Machine-learning estimates, not calculations

compound	system	theory	equilibrium binding energy at the valence band's top [eV]
hexagonal GaN	Zr substituting for Ga immediately neighbouring F on the N sublattice	ML-predicted HSE06	-1.03